Estimates for ideal, clean interfaces

| Compound | Theory | Separation work [J m⁻²] |
|---|---|---|
| film of Pd4S(100) on TiSb2(101) | surrogate r²SCAN+rVV10 | 3.1 |